Surrogate-model predictions

| Crystal | Method | Remark | Result |
|---|---|---|---|
| film of Sb(0001) on TiSi2(001) [Fddd] | ML-estimated r2SCAN+rVV10 | - | work of interfacial separation 1 J m⁻² |
| film of AcH2(111) on Y5Si3(0001) | ML-estimated r2SCAN+rVV10 | - | work of interfacial separation 1.42 J m⁻² |
| Pm-3m YbIn(100) on P63/mmc NiAs(10-11) | ML-estimated r2SCAN+rVV10 | - | work of interfacial separation 2.51 J m⁻² |
| film of TaRu(101) on InSb(111)A | ML-estimated r2SCAN+rVV10 | this method failed a lab check: work of separation | work of interfacial separation 2.25 J m⁻² |
| film of ε-GaSe(0001) on Rb2CaH4(001) | ML-estimated r2SCAN+rVV10 | - | work of interfacial separation 0.2 J m⁻² |
| Pm-3m HoRh(100) on C2/c LiTa3O8(110) | ML-estimated r2SCAN+rVV10 | this method failed a lab check: work of separation | work of interfacial separation 1.92 J m⁻² |
| film of AuZn(110) on Hf2Si(001) | ML-estimated r2SCAN+rVV10 | - | work of interfacial separation 3.82 J m⁻² |
| film of LaZn5(11-21) on Al(110) | ML-estimated r2SCAN+rVV10 | - | work of interfacial separation 1.94 J m⁻² |
| film of Ru(10-10) on Ta3N5(001) | ML-estimated r2SCAN+rVV10 | this method failed a lab check: work of separation | work of interfacial separation 2.79 J m⁻² |
| film of IrO2(100) on CsO(011) | ML-estimated r2SCAN+rVV10 | this method failed a lab check: work of separation | work of interfacial separation 0.86 J m⁻² |
| I4/mmm Mn2Au(001) on Pm-3m ZrRu(110) | ML-estimated r2SCAN+rVV10 | - | work of interfacial separation 3.56 J m⁻² |
| Ga(010) on SiC(10−10) (4H structure) | ML-estimated r2SCAN+rVV10 | this method failed its lab check | work of separation (WoS) 2.88 J m⁻² |
| film of rhombohedral GeTe(11-20) on Rb2TeCl6(100) | ML-estimated r2SCAN+rVV10 | - | work of interfacial separation 0.19 J m⁻² |
| film of NiSi(011) on In(001) | ML-estimated r2SCAN+rVV10 | - | work of interfacial separation 1.7 J m⁻² |
| film of WB(001) on fcc Co(110) | ML-estimated r2SCAN+rVV10 | - | work of interfacial separation 4.45 J m⁻² |
| film of HfH2(101) on Na3AgO2(001) | ML-estimated r2SCAN+rVV10 | this method failed a lab check: work of separation | work of interfacial separation 0.85 J m⁻² |